{"formula": "triclinic Sn2Co5Tl10Ge3Te20", "sg": "P-1", "xc": "ML-r2SCAN meta-GGA", "heat of formation [eV/atom]": -0.21}
{"formula": "cubic Pd3U3Sb4", "sg": "I-43d", "xc": "ML-r2SCAN meta-GGA", "electronic contribution to the dielectric constant": 26.8}
{"formula": "monoclinic SnMg2Se3", "sg": "Cc", "case": "Lu substitutional on Mg, defect formation energy minimized over growth conditions", "xc": "ML-r2SCAN+rVV10 with HSE06 band edges", "remark": "further charges may be stable", "formation energy (EF = Eg/2) [eV]": 1.00}
{"formula": "P42/nmc HfO2(100) on Fm-3m PbS(100)", "xc": "ML-r2SCAN+rVV10", "remark": "this method failed a lab check", "work of separation W_sep [J m⁻²]": 0.91}
{"formula": "amorphous Fe66P12Ti13W9", "xc": "ML-r2SCAN meta-GGA", "remark": "a learned potential made the glass; the modulus is about 15% above a fully relaxed glass's", "modulus of elasticity in tension [GPa]": 147}
{"formula": "hexagonal In3Hf4", "sg": "P6/mmm", "xc": "ML-r2SCAN meta-GGA", "electrical resistivity at 300 K [micro-ohm cm]": 24.0}
{"formula": "monoclinic Ru2La6N", "sg": "P21/c", "case": "Ru vacancy (V(Ru)) diffusion, path: the easiest", "xc": "ML-r2SCAN on a learned potential's paths", "migration energy [eV]": 1.38}
{"formula": "hexagonal Mg3CaO6", "sg": "P6322", "xc": "ML-r2SCAN+U", "shear modulus [GPa]": 57}
{"formula": "orthorhombic Ta4Mg12P2O27", "sg": "Pmma", "xc": "ML-r2SCAN+U and HSE06", "electronic contribution to the dielectric constant": 3.18}
{"formula": "Ni2In3 on 4H-SiC(000-1)", "xc": "ML-r2SCAN with HSE06 band edges", "remark": "this method failed a lab check", "Schottky barrier height for electrons [eV]": 1.54}
{"formula": "melt-quenched amorphous Ge0.38Sb0.32Te0.1Se0.2", "xc": "ML-r2SCAN with HSE06's shift", "remark": "a learned potential made the glass; this method failed a lab check", "predicted Tauc gap energy ET [eV]": 0.33}
{"formula": "orthorhombic Ir3Sn4C6O20", "sg": "Ibca", "case": "(111)-oriented surface", "xc": "ML-r2SCAN meta-GGA", "hydrogen adsorption energy calculated with the r²SCAN functional [eV]": -1.14}
{"formula": "BaSe3", "sg": "Aea2", "xc": "ML-r2SCAN meta-GGA", "heat of formation [eV/atom]": -1.19}
{"formula": "melt-quenched amorphous aluminum gallium oxynitride (Ga/(Al+Ga) = 0.43, N/(N+O) = 0.26)", "xc": "an ML model of a learned potential", "mass density [g/cm^3]": 3.61}
{"formula": "Pt2Zn3", "sg": "P63/mmc", "case": "(10-10) surface", "xc": "an ML model of the study of adsorption in HSE06+D4 (starting from r2SCAN's structures)", "H2O adsorption energy (HSE06+D4) [eV]": -0.56}
{"formula": "Zn3Na3O8", "sg": "C2/m", "xc": "ML-r2SCAN+U", "conduction-band effective mass [m_0]": 4.4}